ML-DFT (r2SCAN) gives CaHNi2Si in P2 a mean atomic volume of 13.1 Å3/atom.
ML-DFT (r2SCAN) gives Co16Ge12Nb15Si4Zr in Pm a mean atomic volume of 14.3 Å3/atom.